Cl1 F2 Lu1 (C2/m); ML-r²SCAN+rVV10; hole eff. mass 2.66 m₀
Lu2BaO4 (Pnma); ML-r2SCAN; hole eff. mass 2.76 m₀